# ML estimates for materials that may not exist

Crystal; Symmetry; System; Theory; Remark; Ionisation energy [eV]
monoclinic Cu₂In₂Te₃S; #5; (001) slab, from the bulk band edges; ML-hybrid DFT (HSE06); -; 5.26
ZnCa4O5; Immm; (010) surface, from the bulk band edges; ML-hybrid DFT (HSE06); -; 5.02
cubic LiHoTe₂; #227; (110) slab, from the bulk band edges; ML-hybrid DFT (HSE06); 4f levels left out; 5.28
monoclinic Sn₂GeSe₃O₁₂; #4; (10-1) slab, from the bulk band edges; ML-r2SCAN+rVV10; -; 8.17
trigonal MgBeSe₂; #156; (11-20) slab, from the bulk band edges; ML-r2SCAN+rVV10; -; 5.94
monoclinic Na₃Cr₄W₂O₁₂F₁₅; #4; (20-1) slab, from the bulk band edges; ML-r2SCAN+rVV10; -; 8.86
MgMoO4; R-3; (10-14) surface, from the bulk band edges; ML-hybrid DFT (HSE06); -; 9.11
monoclinic SrCr₄O₇; #15; (001) slab, from the bulk band edges; ML-hybrid DFT (HSE06); -; 5.29